Predictions of a model fitted to DFT for known or invented materials:

With ML-r2SCAN meta-GGA, we obtain for Y2FeC2 (C2/m) (remark: without LO-TO splitting) a highest phonon wavenumber at q = 0 (without LO–TO splitting) of 751 cm-1.
With ML-r2SCAN meta-GGA, we obtain for amorphous Ir66Ca28Si6 oxide (remark: a learned potential made the glass) a zero-frequency dielectric constant of 13.5.
With ML-r²SCAN with HSE06 band edges, we obtain for a vacancy on the Ta sublattice in SnTaV3O12 (Pm, #6) (remark: further charges may be stable) a (-1/0) CTL above the VBM of 1.72 eV.
With ML-r2SCAN meta-GGA, we obtain for the CeSi3Ge8O17 (010) surface (C2, #5) an ionization potential (IP) of 5.22 eV.
Calculations on Cu2Be2GeO5 (P1, #1) (at 300 kelvin) with ML-r2SCAN meta-GGA yield a lattice thermal conductivity κl in the absence of isotopic disorder of 7.0 W/m·K.
Calculations on the TlZrTe2 (0001) surface (P-3m1, #164) with an ML model of the study of adsorption in HSE06+D4 (starting from r²SCAN+rVV10's structures) yield an adsorption energy ΔE_S calculated with HSE06+D4 of -0.22 eV.
With ML-r2SCAN meta-GGA, we obtain for non-crystalline Ti0.63Ge0.28Nb0.09O2.04 (remark: a learned potential made the glass) a zero-frequency dielectric constant of 18.9.
With ML-r²SCAN+rVV10, we obtain for Pb(111) on Al-ended V2AlC(0001) (211 MAX structure) (remark: this method failed a lab check) a W_sep of 1.34 J/m2.